Estimated by a model fitted to DFT

Formula; Functional; Remark; Work of separation W_sep [J/m2]
film of cubic Ti3InN (100) on cubic lanthanum monotelluride (100); ML-r2SCAN+rVV10; -; 1.31
Fm-3m BaS(100) on P-3m1 Tm2O2S(0001); ML-r2SCAN+rVV10; -; 0.54
film of cubic Co2FeSi (110) on monoclinic molybdenum dioxide (100); ML-r2SCAN+rVV10; -; 2.02
film of tetragonal ruthenium dioxide (110) on cubic germanium telluride (100); ML-r2SCAN+rVV10; this method failed a lab check: work of separation; 1.34
4H SiC(0001)A on P63mc GaN(0001)B; ML-r2SCAN+rVV10; -; 6.49
P6/mmm ScB2(10-11) on I-42d CuPN2(100); ML-r2SCAN+rVV10; this method failed a lab check: work of separation; 2.88
film of cubic PdCu3 (111) on monoclinic ditellurium pentoxide (001); ML-r2SCAN+rVV10; this method failed a lab check: work of separation; 1.22
film of cubic LaMg (110) on tetragonal barium titanate (110); ML-r2SCAN+rVV10; this method failed a lab check: work of separation; 2.45